compound & space group & method & remark & estimated VBM–CBM gap [eV] \\
\hline
In2GeTe4 & I-42m & ML-HSE06 & - & 0.73 \\
Gd$_3$ZrTlCu$_2$Ir$_3$Cl$_{26}$ & P2$_1$/c & ML-HSE06 & - & 1.37 \\
KAgHgSiS$_4$ & I$\bar{4}$ & ML-HSE06 & - & 1.87 \\
Cd$_3$Zn$_2$TeS$_4$ & Imm2 & ML-G0W0 with spin-orbit coupling & - & 1.60 \\
SrMn$_2$(PO$_4$)$_2$ & C2 & ML-HSE06 & - & 4.90 \\
Li$_4$MoO$_5$ & P$\bar{1}$ & ML-HSE06 & - & 4.24 \\
XeCl$_2$ & P6$_3$/mmc & ML-HSE06+D3 & - & 3.20 \\
ErZrV$_2$FeO$_9$ & P2$_1$/m & ML-HSE06 & 4f levels left out & 2.26 \\
AlGaCO & I$\bar{4}$2d & ML-HSEsol & - & 2.83 \\
Ba3ScP3 & P21/c & ML-HSE06 & - & 2.05 \\
SrZnN2 & Pnnm & ML-DD-r2SCANH with spin-orbit coupling & - & 1.97 \\
BaTiF$_6$ & R$\bar{3}$ & ML-GW (G0W0 from r2SCAN) & - & 9.29 \\
ThMgPN & R$\bar{3}$m & ML-HSE06 & - & 2.12 \\
V$_{17}$Cr$_7$Te$_{16}$Se$_{30}$ & Cm & ML-HSE06 & - & 0.00 \\
ZnSO4 & P-1 & ML-DD-RSH-CAM & - & 9.13 \\
Zn$_3$Al$_6$GeP$_4$Se$_8$ & P1 & ML-HSE06 & - & 2.38 \\